Chapter 3 focuses on FO, with an ML-estimated melting point of 93 K. Chapter 3 focuses on Ni2AlGe3, with an ML-estimated melting point of 1100 K. Chapter 3 focuses on ZrMn2B2, with an ML-estimated melting point of 2000 K. Chapter 3 focuses on LiNa2Sb, with an ML-estimated melting point of 860 K. Chapter 3 focuses on MgCa2PN, with an ML-estimated melting point of 1900 K. Chapter 3 focuses on CdEuGeO4, with an ML-estimated melting point of 1500 K.